Machine-learning estimates, not calculations

PdGa (100) (P213) covered by Ti5Si4 (101) (P41212) / ML-estimated r2SCAN+rVV10 / separation work: 2.82 J/m2
Th (100) (Fm-3m) covered by Ir2Si (001) (Pnma) / ML-estimated r2SCAN+rVV10 / separation work: 4.29 J/m2
Pb (100) (Fm-3m) covered by Ti4O5 (101) (I4/m) / ML-estimated r2SCAN+rVV10 / separation work: 1.77 J/m2
CuAlO2 (01-12) (R-3m) covered by NiSb (10-11) (P63/mmc) / ML-estimated r2SCAN+rVV10 (remark: this method failed a lab check: work of separation) / separation work: 1.23 J/m2
Ac (111) (Fm-3m) covered by Y2C (0001) (R-3m) / ML-estimated r2SCAN+rVV10 / separation work: 1.61 J/m2
PaIr3 (100) (Pm-3m) covered by LaPt2 (110) (Fd-3m) / ML-estimated r2SCAN+rVV10 / separation work: 3.71 J/m2
Fm-3m ZrN(100) on F-43m Li2AgSb(100) / ML-estimated r2SCAN+rVV10 (remark: this method failed a lab check: work of separation) / separation work: 1.49 J/m2
ZnV2O6 (10-1) (C2/m) covered by TiO (20-1) (C2/m) / ML-estimated r2SCAN+rVV10 (remark: this method failed a lab check: work of separation) / separation work: 2.56 J/m2
GaN (110) (F-43m) covered by RbO (001) (Immm) / ML-estimated r2SCAN+rVV10 / separation work: 0.39 J/m2
Ba3MgNb2O9 (0001) (P-3m1) covered by InGaO3 (0001) (P63/mmc) / ML-estimated r2SCAN+rVV10 / separation work: 1.11 J/m2
GaSb (110) (F-43m) covered by Na4OI2 (001) (I4/mmm) / ML-estimated r2SCAN+rVV10 / separation work: 0.18 J/m2
Pd (001) on a TiN (110) substrate / ML-estimated r2SCAN+rVV10 (remark: this method has passed no lab check, and failed one on pairs that react) / ideal work of separation (W_sep): 3.48 J/m2
Lu (10-11) (P63/mmc) covered by Th (111) (Fm-3m) / ML-estimated r2SCAN+rVV10 / separation work: 2.57 J/m2
Ir3Si4 (100) (Pnma) covered by Al (111) (Fm-3m) / ML-estimated r2SCAN+rVV10 / separation work: 2.52 J/m2
Ru (10-10) (P63/mmc) covered by Tm (10-11) (P63/mmc) / ML-estimated r2SCAN+rVV10 / separation work: 4.45 J/m2
ZrB12 (100) (Fm-3m) covered by TiGa3 (001) (I4/mmm) / ML-estimated r2SCAN+rVV10 / separation work: 3.82 J/m2
Ta3Al2C (100) (P4132) covered by Nb3Au (100) (Pm-3n) / ML-estimated r2SCAN+rVV10 / separation work: 4.89 J/m2
SiGe (110) (F-43m) covered by Mo3Ge (110) (Pm-3n) / ML-estimated r2SCAN+rVV10 (remark: this method failed a lab check: work of separation) / separation work: 4.02 J/m2
Co2Si (001) (Pnma) covered by FePt (001) (P4/mmm) / ML-estimated r2SCAN+rVV10 / separation work: 4.21 J/m2
PbTi3O7 (100) (P21/m) covered by CdP2 (100) (Pna21) / ML-estimated r2SCAN+rVV10 / separation work: 0.64 J/m2
SrTiO3 (110) (Pm-3m) covered by CrB (111) (Cmcm) / ML-estimated r2SCAN+rVV10 (remark: this method failed a lab check: work of separation) / separation work: 1.41 J/m2
Zr2Si (211) (I4/mcm) covered by Pt2Si (101) (I4/mmm) / ML-estimated r2SCAN+rVV10 / separation work: 3.4 J/m2
MgSc2S4 (110) (Fd-3m) covered by MgI2 (01-11) (P-3m1) / ML-estimated r2SCAN+rVV10 / separation work: 0.49 J/m2
Ni3B (001) (Pnma) covered by Ta2N (10-10) (P-31m) / ML-estimated r2SCAN+rVV10 / separation work: 4.51 J/m2